Machine-learning estimates, not calculations

Rb2HgO2(001) [I4/mmm]/PtGeSe(010) [Pca2_1] / ML-r2SCAN+rVV10 / ideal work of separation 0.3 J m⁻²
Pd2Ge(10-10) [P-62m]/HgCdO2(100) [C2/m] / ML-r2SCAN+rVV10 (remark: this method failed a lab check: work of separation) / ideal work of separation 1.8 J m⁻²
TaC(100) [Fm-3m]/Ni2In3(10-10) [P-3m1] / ML-r2SCAN+rVV10 / ideal work of separation 2.1 J m⁻²
Pt2Si(100) [I4/mmm]/Ge(110) [Fd-3m] / ML-r2SCAN+rVV10 (remark: this method failed a lab check: work of separation) / ideal work of separation 2.4 J m⁻²
Pd(100) [Fm-3m]/TbMg(111) [Pm-3m] / ML-r2SCAN+rVV10 / ideal work of separation 4.1 J m⁻²
NbIr(101) [P4/mmm]/ZrSiO4(110) [I4_1/amd] / ML-r2SCAN+rVV10 (remark: this method failed a lab check: work of separation) / ideal work of separation 1.8 J m⁻²
Fddd TiSi2(111) on Fm-3m NiSi2(111) / ML-r2SCAN+rVV10 / ideal work of separation 1.8 J m⁻²
P63/mmc Zr2InN(10-10) on Fm-3m La(111) / ML-r2SCAN+rVV10 / ideal work of separation 1.7 J m⁻²
Nb3Sn(100) [Pm-3n]/La(111) [Fm-3m] / ML-r2SCAN+rVV10 / ideal work of separation 2.7 J m⁻²
FePd(001) [P4/mmm]/CdP2(110) [Pna2_1] / ML-r2SCAN+rVV10 (remark: this method failed a lab check: work of separation) / ideal work of separation 2.5 J m⁻²
BAs(110) [F-43m]/TiS3(10-1) [P2_1/m] / ML-r2SCAN+rVV10 / ideal work of separation 0.9 J m⁻²
film of Cu3Au(111) on Sr-terminated SrSnO3(010) (orthorhombic perovskite structure) / ML-r2SCAN+rVV10 (remark: this method failed a lab check: a work of adhesion's change between two substrates) / ideal work of separation 0.9 J m⁻²